Approximate values from a learned model for materials that may not exist (not calculations):

* CuInVO5 (P21/c): ML-DFT (r2SCAN) m_e* 13 m_e
* C13H8Br2O (#15): ML-r2SCAN+rVV10 m_e* 5 m_e